Slide 4: Al0.41In0.03Ga0.56N0.8Bi0.2 at a glance
ML-estimated high-frequency dielectric constant: 7.2
Bear in mind that ZrNF has an ML-estimated high-frequency dielectric constant of 5.7.